Properties predicted by machine learning.

* BeCoCu$_3$Te$_4$Pd$_2$ (space group Pm$\bar{3}$m): ML-r2SCAN shear modulus G 26 GPa
* calcium gallium nitride (Ca$_3$GaN$_3$) (space group P6$_3$/m): ML-r2SCAN shear modulus G 56 GPa